At the ML-r2SCAN level, the iron zirconium oxide Fe3ZrO6 (P63/mmc) shows a K of 191 GPa.